Surrogate-model predictions

Calculations on the (Se_O–N_O) defect complex in monoclinic HfO2 (P2_1/c) with ML-HSE yield a binding energy (positive if they attract) (N_O(+3) + Se_O(+4) → N_O–Se_O(+7)) of 0.36 eV. Calculations on interstitial vanadium next to Al replacing Si in 4H-SiC with ML-estimated HSE yield a binding energy (positive if they attract) (Al_Si(-1) + vanadium_i(0) → Al_Si–vanadium_i(-1)) of 0.33 eV. With ML-HSE, we obtain for the (Mn_i–Vac_In) defect complex in cubic In2O3 a binding energy (positive if they attract) (between neutral defects) of 4.84 eV. With ML-predicted HSE, we obtain for interstitial F next to interstitial Fe in diamond cubic Si (Fd-3m) a binding energy (positive if they attract) (F_i(+1) + Fe_i(+1) → F_i–Fe_i(+2)) of -0.18 eV.